Estimates, from a fitted model

# ML-estimated Debye temperature [K]
Cl₁.₃₅Ni₂Sn₁.₆₅ is 238
W₃Sb₇ is 269
MnSiNi₂ is 351
Hf0.08Ta0.92 (Im-3m) is 252
Li₆CrGaS₆ is 394
Ca₇Al₄AgP₉ is 395
Re₇Sn₃ is 251
Mg₄Te₈Re₂ is 172
GaCu(CBr)₄ is 136
YbOs₂ is 228
Nd₃Bi₅Pd (P6₃/mcm, #193) is 170
YbPt6Sn6 is 222
Ti₀.₉₆V₀.₂₁Ru₁.₃₇₂₅Cr₀.₄₅₇₅ is 418
CaCr₂As₂ is 274
N₂S₃Cl₀.₉₇Rb₀.₀₃ is 192
Y₇Au₂Al₂ is 233
Y₂In₈Ir is 225
NaMn₂As₂ is 233
SbF₅ is 234
MoAs is 440
PCl₅ is 160
RbNd2Ag4O4 is 234
Zn4Re2Te8 is 175
Nd₀.₄₅Ho₀.₅₅ is 167